## Am<sub>2</sub>HfO<sub>5</sub> (Cmcm)
ML-DFT (r2SCAN) results
ΔH<sub>f</sub>: -3.5 eV per atom

## Mg<sub>2</sub>Zn (Cmcm)
ML-DFT (r2SCAN) results
ΔH<sub>f</sub>: 0.0 eV per atom